# Values estimated by a neural network for known or invented materials (not simulated directly)

an ML model of a dielectric-dependent hybrid+SOC run on PbZr0.75Sn0.25O3/AgTaO3 interface on Ba0.5Sr0.5HfO3(001) (remark: this method failed a lab check) finished: VBM of PbZr0.75Sn0.25O3 relative to AgTaO3 = 0.1 eV
ML-r²SCAN+U run on NaCeTiO4 (sodium cerium titanium oxide) (#164) finished: valence-band hole effective mass = 20 mₑ
ML-r²SCAN with HSE06's shift run on amorphous Al70Ti30 oxide (remark: a learned potential made the glass; this method failed a lab check) finished: predicted Tauc-plot optical bandgap = 4.3 eV
ML-r²SCAN with HSE06 band edges run on V2Ga5 in contact with Si(111), with Hf segregation (remark: this method failed a lab check) finished: n-type barrier height = 0.4 eV
ML-DFT (r2SCAN) run on NaSrBiO3 (sodium strontium bismuth oxide) (#61) finished: isotropic average of the lattice thermal conductivity tensor at 300 K without isotopic disorder (phonon Boltzmann equation, r2SCAN meta-GGA) = 2.3 W/(m·K)
ML-r²SCAN+rVV10 with HSE06 band edges run on rhombohedral NaBiO3(0001)/γ-AgI(110) interface finished: VBM of NaBiO3 relative to AgI = -1.9 eV
ML-r²SCAN+rVV10 with HSE06 band edges run on cubic ZnSe(110)/orthorhombic LaScO3(100) interface finished: VBM of ZnSe relative to LaScO3 = 2.1 eV
ML-DFT (r2SCAN) run on ZrO2 covered by largely disordered Sc3Ir (remark: a learned potential made the glass; this method failed a lab check) finished: effective work function = 3.5 eV
ML-r²SCAN+rVV10 run on C17H13NO2 (R-3) finished: valence-band hole effective mass = 9 mₑ
ML-DFT (r2SCAN) run on amorphous B78Nb13P9 (remark: a learned potential made the glass; the modulus is about 15% above a fully relaxed glass's) finished: Young's modulus E = 230 GPa
ML-r²SCAN with hybrid band edges run on Al0.6N0.4O1.9 in contact with 4H-SiC (remark: a learned potential made the glass; this method failed a lab check) finished: CBM of Al0.6N0.4O1.9 relative to 4H-SiC = 1.2 eV
ML-DFT (r2SCAN) run on RuIr2 intermetallic (#70), (001)-oriented surface finished: E_vac − E_F = 5.3 eV
ML-hybrid DFT (HSE06) run on non-crystalline Ga0.22Ge0.29Se0.49 (remark: a learned potential made the glass) finished: predicted energy gap excluding band tails = 2.0 eV
an ML model of a learned potential run on non-crystalline Si0.61Al0.26Y0.13O1.805 finished: density = 2.7 g/cm^3
ML-HSE06+SOC run on InGaAs (50% In)/SiGe (21.875% Ge) interface on In0.555Ga0.445As(110) (remark: this method failed a lab check) finished: VBM of In0.5Ga0.5As relative to Si0.78125Ge0.21875 = -0.2 eV
ML-DFT (r2SCAN) run on Li6MoO6 (R-3) finished: heat of formation = -2.2 eV/atom
ML-r²SCAN+rVV10 with HSE06 band edges run on film of Cr(110) on ZnO(10−10) (wurtzite type) finished: n-type barrier height = -0.3 eV
ML-DFT (r2SCAN) run on Sc2RhPt3Si4 (scandium rhodium platinum silicide) (#115) finished: heat of formation = -1.1 eV/atom
ML-PBEsol+SOC run on HfTaSi (hafnium tantalum silicide) (#1) finished: ρ(300 K) = 56 μΩ·cm
ML-r²SCAN+U and HSE06 run on CrIn2IrW2Se12 (P-1) finished: ε_s = 12
ML-DFT (r2SCAN) run on crystalline W3ScN4 on amorphous Al2O3 (remark: a learned potential made the glass; this method failed a lab check) finished: effective work function = 4.5 eV
ML-DFT (r2SCAN) run on BaAg2SiSe4 (#23) finished: electronic contribution to the dielectric constant from r2SCAN = 6.5
ML-DFT (r2SCAN) run on (40-1) Ti2V14GeO16 surface (#12) finished: E_vac − E_F = 3.1 eV
ML-r²SCAN+rVV10 run on HgSnF4 (mercury tin fluoride) (#7) finished: predicted VBM–CBM gap = 1.8 eV
ML-r²SCAN+rVV10 run on Sr3TaAs3O (#62), at 300 K finished: lattice thermal conductivity κ_l in the absence of isotopic disorder = 3 W/(m·K)
ML-r²SCAN+rVV10 run on rock-salt NdTe(100)/fcc Ac(111) junction (remark: this method failed a lab check) finished: work of separation = 1.2 J/m2
ML-DFT (r2SCAN) run on FePt5Cu2 intermetallic (#139), (110)-oriented surface finished: r2SCAN E_ad(NH3) = -1.0 eV
an ML model of a dielectric-dependent hybrid+SOC run on PbSnO3/LaAl0.25Sc0.75O3 interface on CaHf0.5Sn0.5O3(001) (remark: this method failed a lab check) finished: CBM of LaAl0.25Sc0.75O3 relative to PbSnO3 = 2.7 eV
ML-r²SCAN+U run on BaCo2(PO4)2 (#148) finished: electron effective mass m* = 17 mₑ
ML-DFT (r2SCAN) run on Pt3Sn4 (Cmcm), neutral Sn vacancy, Sn-rich finished: formation energy E_f = 1.2 eV
ML-hybrid DFT (HSE06) run on Bi2Te2S (#166), N_S center (remark: further charges may be stable) finished: (0/-1) thermodynamic transition level above the valence band edge = 0.0 eV
ML-r²SCAN+rVV10 run on ML GaSe/NiSi2(110) interface finished: work of separation without relaxation = 0.3 J/m2